Surrogate-model predictions for known or invented materials (not simulated directly):

crystal & method & remark & modulus of elasticity in tension [GPa] \\
\hline
amorphous Hf45Si31Ti20Al4 oxide & ML-r2SCAN+rVV10 & a learned potential made the glass & 108 \\
amorphous Ti91Ge9 oxide & ML-r2SCAN+rVV10 & a learned potential made the glass & 117 \\
As$_{3}$Te$_{72}$S$_{25}$ glass (at.%) & ML-r2SCAN+rVV10 & a learned potential made the glass & 18 \\
Al$_{0.75}$B$_{0.09}$Ga$_{0.08}$Ca$_{0.08}$O$_{0.27}$N$_{0.8}$ glass & ML-r2SCAN+rVV10 & a learned potential made the glass & 189 \\